Formula & Space group & Functional & Remark & Result \\
\hline
GaAs0.75P0.25/In0.625Ga0.375P on Ge(110) & - & ML-HSE06 with spin–orbit coupling & this method failed a lab check & hole barrier from the first layer into the second 0.30 eV \\
Zr-terminated Zr2SnC(0001)/Ga(010) interface & - & ML-r2SCAN+rVV10 & this method failed a lab check & work of separation 3.43 J/m² \\
Co-P-Al glass (33 at.% P and 7 at.% Al, balance Co) & - & ML-DFT-r2SCAN & a learned potential made the glass; the modulus is about 15% above a fully relaxed glass's & Young's modulus 178 GPa \\
Ba2As2O7 & C2/m & ML-DFT-HSE06 & - & electronic permittivity 2.71 \\